Estimates, from a fitted model

Columns: ML-estimated zero-frequency dielectric constant; ML-estimated thermal conductivity [W/(cm K)]
Sr₃In₂F₁₂ = 10.0 0.0183
Ba₅Nb₂As₂O₁₅ = 15.6 0.0145
Sc₂NiBr₈ = 6.3 0.0106
Ba₂PCl₅O₁₇ (No. 14) = 6.1 0.0120
SrZrTa₂S₈ = 39.6 0.0141
LiCrN₂ = 17.2 0.118
V₀.₀₁Ti₀.₂₄Zr₀.₂₅Hf₀.₂₅Sn₀.₂₅O₂ = 28.0 0.0296
Ba₃Yb₂Br₂O₅ = 15.4 0.0221
BaO4Tl2 = 18.7 0.0180
Ba₃HoNb₃V₆O₂₇ = 18.0 0.0196
Sr₂CuGe₂O₇ = 8.8 0.0303
CaAg₂O₂ = 13.5 0.0207
KYBr₄O₁₂ = 8.2 0.0126
CsGeNO = 9.5 0.0279
BaSc₂As₂O₇ = 12.2 0.0173
NdTiTaS₆ = 41.4 0.0132
Mn₂Al₂O₇ = 12.0 0.073
SrAlO₃ = 16.7 0.071
Li₂HgO₂ = 7.7 0.0437
Ti₃SnO₈ = 47.2 0.072
Mn₃AgI₇ = 7.5 0.0062
Sr₂ZnSn₂O₇ = 14.7 0.0234
LiSbZnO₄ = 10.5 0.0477
FeCoO3 = 17.9 0.111